VMo7 (space group P4/mmm, #123) | ML-PBEsol | resistivity at 300 K: 5.6 μΩ cm
LiRu7N (space group R-3m, #166) | ML-PBEsol+SOC | resistivity at 300 K: 16.3 μΩ cm
RaMg2Mn3Sb6 (space group R-3m, #166) | ML-PBEsol | resistivity at 300 K: 74 μΩ cm
Nb3Ti (space group P4/mmm, #123) | ML-PBEsol+SOC | resistivity at 300 K: 42.7 μΩ cm
Sc4GeSiN (space group Pmmn) | ML-r²SCAN | resistivity at 300 K: 85 μΩ cm
Ta4FeC2 (space group Cmcm) | ML-r²SCAN | resistivity at 300 K: 51 μΩ cm
Zn2Te3 (space group R-3m, #166) | ML-PBEsol+SOC | resistivity at 300 K: 54 μΩ cm
TiSc8 (space group I4/mmm, #139) | ML-r²SCAN | resistivity at 300 K: 104 μΩ cm
MnZn3 (space group I4/mmm) | ML-PBEsol | resistivity at 300 K: 16.7 μΩ cm
La8Mg2Al (space group C2/m, #12) | ML-r²SCAN | resistivity at 300 K: 163 μΩ cm
YHfP2Pt2 (space group P4/mbm, #127) | ML-r²SCAN | resistivity at 300 K: 64 μΩ cm
Tb2Mn2Fe4GePd4 (space group Pmm2, #25) | ML-r²SCAN | resistivity at 300 K: 51 μΩ cm
Ba6Rh2Te (space group P-31m, #162) | ML-r²SCAN | resistivity at 300 K: 73 μΩ cm
Sc4C3N (space group Pm-3m, #221) | ML-r²SCAN | resistivity at 300 K: 18.0 μΩ cm
RaCu2Sb2 (space group P4/nmm) | ML-r²SCAN | resistivity at 300 K: 22.1 μΩ cm
TiCo4Al (space group F-43m, #216) | ML-PBEsol | resistivity at 300 K: 61 μΩ cm
ScFe4B (space group Cmmm, #65) | ML-PBEsol | resistivity at 300 K: 27.4 μΩ cm
HfW2 (space group Fd-3m, #227) | ML-PBEsol+SOC | resistivity at 300 K: 12.1 μΩ cm
YSc5P6 (space group C2/m, #12) | ML-PBEsol | resistivity at 300 K: 17.2 μΩ cm
HfThN2 (space group R-3m, #166) | ML-r²SCAN | resistivity at 300 K: 16.5 μΩ cm
HfSc6Si7Ni19 (space group Pm-3m, #221) | ML-r²SCAN | resistivity at 300 K: 56 μΩ cm
LiYNi2SbP2 (space group R-3m) | ML-r²SCAN | resistivity at 300 K: 24.7 μΩ cm
Sr3Ge4P3Pd16Rh3 (space group C2/m, #12) | ML-r²SCAN | resistivity at 300 K: 43.1 μΩ cm
Ti5Ge2Bi (space group I4/mcm, #140) | ML-r²SCAN | resistivity at 300 K: 82 μΩ cm
BaHfZnBr3Al10 (space group P4mm) | ML-r²SCAN | resistivity at 300 K: 26.3 μΩ cm
Sr3Al2Si2 (space group Immm, #71) | ML-r²SCAN | resistivity at 300 K: 57 μΩ cm
Hf2GaN (space group P63/mmc, #194) | ML-PBEsol+SOC | resistivity at 300 K: 22.8 μΩ cm
Nb6NiN2 (space group P-62m, #189) | ML-r²SCAN | resistivity at 300 K: 66 μΩ cm
cubic Laves phase ScCo2 | ML-r²SCAN | resistivity at 300 K: 28.6 μΩ cm
Er4GeS2 (space group I4/mmm, #139) | ML-PBEsol | resistivity at 300 K: 51 μΩ cm
V3C2 (space group R-3m, #166) | ML-PBEsol+SOC | resistivity at 300 K: 20.2 μΩ cm
Co5Zr4 (space group I4/mmm, #139) | ML-PBEsol | resistivity at 300 K: 55 μΩ cm